ML estimates for materials that may not exist (not first-principles results).

(P,Ca)Ox-inserted amorphous SiO2/HfO2 (inserted cations: 50% P, 50% Ca) | ML-r2SCAN (remark: a learned potential made the glass; this method failed a lab check; the HfO2 is largely crystalline) | threshold shift: -0.572 V